Surrogate-model predictions

| Formula | Method | Remark | Result |
|---|---|---|---|
| P63/mmc Mg (0001)/R-3m RbLaS2 (0001) interface | ML-estimated r2SCAN+rVV10 | this method failed a lab check: work of separation | work of interfacial separation 0.17 J/m2 |
| P4/mmm TiAl (001)/Pbam Ca2SnO4 (010) interface | ML-estimated r2SCAN+rVV10 | this method failed a lab check: work of separation | work of interfacial separation 4.52 J/m2 |
| Im-3m Ta (110)/P63/mmc Ho (0001) interface | ML-estimated r2SCAN+rVV10 | - | work of interfacial separation 3.41 J/m2 |
| Pnma Ni2Si(001) on Pm-3m VTc(111) | ML-estimated r2SCAN+rVV10 | - | work of interfacial separation 4.95 J/m2 |
| Pnma SrNbO3 (010)/Pm-3m SrHg (110) interface | ML-estimated r2SCAN+rVV10 | - | work of interfacial separation 1.15 J/m2 |
| F-43m InAs(100) on I4/mcm TlInSe2(211) | ML-estimated r2SCAN+rVV10 | - | work of interfacial separation 0.65 J/m2 |
| Fm-3m Al(111) on R-3c CaCO3(10-14) | ML-estimated r2SCAN+rVV10 | this method failed a lab check: work of separation | work of interfacial separation 0.52 J/m2 |
| Pnma ZrGe (010)/Pna21 ZnGeN2 (010) interface | ML-estimated r2SCAN+rVV10 | this method failed a lab check: work of separation | work of interfacial separation 2.25 J/m2 |
| Pmmn Ag3Sn (001)/Im-3m V (110) interface | ML-estimated r2SCAN+rVV10 | - | work of interfacial separation 3.15 J/m2 |
| Pm-3n Mo3Ge (100)/Pnma Sr3SiO (010) interface | ML-estimated r2SCAN+rVV10 | this method failed a lab check: work of separation | work of interfacial separation 1.92 J/m2 |
| P42/mnm TaO2 (100)/Fmmm Cs2P3 (001) interface | ML-estimated r2SCAN+rVV10 | this method failed a lab check: work of separation | work of interfacial separation 0.41 J/m2 |
| Pmmn RuB2 (110)/Fd-3m SrPd2 (110) interface | ML-estimated r2SCAN+rVV10 | - | work of interfacial separation 3.35 J/m2 |
| Fm-3m Yb (100)/Pnma SrRuO3 (010) interface | ML-estimated r2SCAN+rVV10 | - | work of interfacial separation 4.45 J/m2 |
| Pm-3m YAg (111)/Pnma ThSe2 (001) interface | ML-estimated r2SCAN+rVV10 | this method failed a lab check: work of separation | work of interfacial separation 1.64 J/m2 |
| I4/mmm MoSi2(001) on I4/mmm La2BiO2(103) | ML-estimated r2SCAN+rVV10 | - | work of interfacial separation 1.51 J/m2 |
| P-3m1 Ti2O (0001)/Fm-3m CaF2 (111) interface | ML-estimated r2SCAN+rVV10 | this method failed a lab check: work of separation | work of interfacial separation 1.03 J/m2 |
| Al(111) on Ni2B(112) (CuAl2 structure) | ML-estimated r2SCAN+rVV10 | this method has passed no lab check, and failed one on pairs that react | work of separation (WoS) 4.05 J/m2 |
| Pm-3m CuAu3 (111)/P21/c MoO2 (100) interface | ML-estimated r2SCAN+rVV10 | - | work of interfacial separation 1.44 J/m2 |
| Fm-3m SrF2 (110)/I-42d ZnSnP2 (101) interface | ML-estimated r2SCAN+rVV10 | - | work of interfacial separation 0.54 J/m2 |
| Im-3m Fe(110) on P4/mmm TiAlN2(001) [rock salt (100)] | ML-estimated r2SCAN+rVV10 | - | work of interfacial separation 2.99 J/m2 |
| Im-3m Mo (111)/F-43m GaAs (110) interface | ML-estimated r2SCAN+rVV10 | this method failed a lab check: work of separation | work of interfacial separation 2.85 J/m2 |
| P-6m2 WC (11-20)/I41md TaP (101) interface | ML-estimated r2SCAN+rVV10 | - | work of interfacial separation 3.81 J/m2 |
| I41/amd TbPO4 (110)/Pnma SnS (100) interface | ML-estimated r2SCAN+rVV10 | - | work of interfacial separation 0.34 J/m2 |
| Fm-3m LiCl (100)/Pmc21 ScAlN2 (100) [wurtzite (11-20)] interface | ML-estimated r2SCAN+rVV10 | - | work of interfacial separation 0.66 J/m2 |